ML estimates (not calculations):

ML-DFT-r2SCAN run on MoIr2Zn (P4/mmm) finished: elastic constant (C11) = 509 GPa
ML-r2SCAN+rVV10 run on MoC(10-10) (P-6m2) covered by Ir3Ge7(110) (Im-3m) finished: contact potential = -0.71 eV
ML-DFT-r2SCAN run on tetragonal CaIn4La3 (P4/mmm, tetragonal) finished: mean interband ε2 from 800 to 2500 nm = 33.6
ML-DFT-r2SCAN run on tetragonal AgGaIn4 (I4/mcm, tetragonal) finished: highest plasma frequency = 6.79 eV
ML-r2SCAN with spin–orbit coupling run on orthorhombic Cs4CuP2Zn (Pmm2, orthorhombic) finished: conduction spin splitting = 0.1 meV
ML-DFT-r2SCAN run on HoTi7Al3Cu8Sn2 (P21/c) finished: volume = 15.7 Å³ per atom
ML-r2SCAN+rVV10 run on K3Np2PuS6 (C2/m) finished: predicted least direct gap with spin-orbit coupling = 0.54 eV
ML-DFT-r2SCAN run on Zn3Ru (Amm2) finished: width of hyperbolic range = 0.000 eV
ML-DFT-r2SCAN run on monoclinic S2Se2Ti5 (C2/m, monoclinic) finished: unscreened plasma energy of free electrons = 2.01 eV
ML-DFT-r2SCAN run on tetragonal Al11CrFePd5Rh3 (I4/m, tetragonal) finished: permittivity at 633 nm (ε2) = 15.7
ML-r2SCAN+rVV10 run on orthorhombic ordered SrTe0.2Se0.8 (Immm, orthorhombic), T = 300 K finished: lattice thermal conductivity (c) = 6.9 W/(m K)
ML-DFT-r2SCAN run on orthorhombic CoRh3V2 (Cmmm, orthorhombic) finished: cohesive energy with spin-orbit coupling = 5.28 eV/atom